a-Hf-Zr-Ti-Sc-O (cation ratio Hf:Zr:Ti:Sc = 43:23:21:13) by ML-r2SCAN+rVV10 (remark: a learned potential made the glass) => material density 6.81 g cm⁻³